# Predictions of a model fitted to DFT for real and hypothetical materials

Q: What does an ML model of a dielectric-dependent hybrid with spin–orbit coupling give for the PbSnxTi1−xO3 (x = 0.5)/PbTiO3 heterojunction grown on SrTiO3(001) (remark: this method failed a lab check)?
A: The electron barrier from the first layer into the second is -0.46 eV.

Task: estimate the ML model of a dielectric-dependent hybrid with spin–orbit coupling result for the β-(AlxGa1−x)2O3 (x = 0.75)/β-AlxIn1−xGaO3 (x = 0.75) heterojunction grown on β-AlGaO3(010) (remark: this method failed a lab check).
Answer: electron barrier from the first layer into the second -1.07 eV

Q: What does an ML model of a dielectric-dependent hybrid with spin–orbit coupling give for the β-(AlxGa1−x)2O3 (x = 0.375)/β-Al1.25In0.5Ga0.25O3 heterojunction grown on β-In0.25Ga1.75O3(010) (remark: this method failed a lab check)?
A: The electron barrier from the first layer into the second is -0.27 eV.

Task: estimate the ML model of a dielectric-dependent hybrid with spin–orbit coupling result for the PbSnO3/BaHfxTi1−xO3 (x = 0.25) heterojunction grown on KTaO3(001) (remark: this method failed a lab check).
Answer: electron barrier from the first layer into the second -0.21 eV

Q: What does an ML model of a dielectric-dependent hybrid with spin–orbit coupling give for the Ba0.5Sr0.5Hf0.25Sn0.75O3/PbTiO3 heterojunction grown on CaTiO3(001) (remark: this method failed a lab check)?
A: The electron barrier from the first layer into the second is -1.33 eV.

Task: estimate the ML model of a dielectric-dependent hybrid with spin–orbit coupling result for the NaSbO3/LaScO3 heterojunction grown on Y0.5Bi0.5Ga0.25Lu0.75O3(001) (remark: this method failed a lab check).
Answer: electron barrier from the first layer into the second 3.86 eV

Task: estimate the ML model of a dielectric-dependent hybrid with spin–orbit coupling result for the BiAlxSc1−xO3 (x = 0.75)/SrxPb1−xTiO3 (x = 0.5) heterojunction grown on BaTiO3(001) (remark: this method failed a lab check).
Answer: electron barrier from the first layer into the second -0.09 eV

Task: estimate the ML model of a dielectric-dependent hybrid with spin–orbit coupling result for the LaxY1−xScO3 (x = 0.5)/K0.5Ag0.5Ta0.25Sb0.75O3 heterojunction grown on BaTiO3(001) (remark: this method failed a lab check).
Answer: electron barrier from the first layer into the second -3.61 eV